compound; symmetry; theory; largest principal value of ωp [eV]
Pd8Al2S; C2/m; ML-r²SCAN; 4.12
Y₂TiSi₂Ni₁₆Pd₁₂; P4₂/mnm; ML-r²SCAN; 3.03
ScTi; Pmmn; ML-r²SCAN; 2.17
PdZn₆Au; P6̄m2; ML-r²SCAN; 8.47
SrMg2Ge2; I4/mmm; ML-r²SCAN; 2.96
Sc₂ZrAs₃; Pnma; ML-r²SCAN; 4.15
Y3Pt8In; R3m; ML-r²SCAN; 3.31
Fe₄RhPt₄; I4/mmm; ML-r²SCAN; 5.44